A fitted model's guesses (not simulated directly):

formula, space group, system, functional, surface energy [J/m2]
Ba3BP3, #176, (11-20) facet, ML-r²SCAN, 0.49
ZnCuGe, #129, (101) facet, ML-r²SCAN, 0.86
Gd3Co7B2, #194, (10-10) facet, ML-r²SCAN, 1.86
LaScC, #59, (100) facet, ML-r²SCAN, 0.79